Learned estimates of DFT results for possibly hypothetical materials (not calculations).

Q: What does ML-r²SCAN give for Sb$_2$Ta(10$\bar{1}$1) surface (P6$_2$22)?
A: The work function is 4.58 eV.

Task: estimate the ML-PBEsol result for PdSnTi$_2$ (Fmm2).
Answer: bulk modulus 141 GPa

Task: estimate the ML-r2SCAN+U result for NiO$_5$SrY$_2$ (Immm).
Answer: bulk modulus 144 GPa

Task: estimate the ML-r2SCAN+rVV10 result for the Ti$_2$CCl$_2$/bismuth oxyiodide monolayer contact.
Answer: unrelaxed work of separation 0.23 J/m²